1. CuS on H-terminated diamond(111): ML-r2SCAN with HSE06 band edges (remark: this method failed a lab check) Schottky barrier Φ$_{n}$ 4.82 eV
2. Sn(100) on cubic ZnS(110): ML-r2SCAN+rVV10 with HSE06 band edges (remark: this method failed a lab check) Schottky barrier Φ$_{n}$ 1.58 eV